Compound; Space group; System; Theory; Remark; Result
Th8Al12La6CaNaSi12O20(0001) surface; R-3m; -; ML-r2SCAN meta-GGA; -; E_vac − E_F 1.93 eV
Fm-3m Co2MnAl(110) on Pna21 ZnSiN2(010); -; -; ML-r2SCAN+rVV10 with HSE06 band edges; this method failed a lab check; φ_Bn 2.33 eV
BaTe (100) (Fm-3m) grown on Cu (110) (Fm-3m); -; -; ML-r2SCAN+rVV10; this method failed a lab check; work of separation 1.16 J m-2
yttrium scandium aluminum sulfide Y2ScAlS6; P21/c; (001) face, from the bulk band edges; ML-HSE06 hybrid DFT; -; IP 6.34 eV
calcium lanthanum cadmium oxide CaLa2CdO8; C2/c; -; ML-r2SCAN+rVV10; -; shear elastic modulus 41.6 GPa
Ti4NbAl intermetallic; Pmma; (011) face; ML-r2SCAN meta-GGA; -; E_vac − E_F 3.80 eV
Al0.1875Ga0.8125As/ZnSe0.75Te0.25 heterostructure, strained to GaAs (001); -; -; ML-HSE06 + SOC; this method failed a lab check; VBO (Al0.1875Ga0.8125As relative to ZnSe0.75Te0.25) 0.36 eV
SrSi2S5; Fd-3m; -; ML-r2SCAN+rVV10; -; electron effective mass m* 1.00 m_0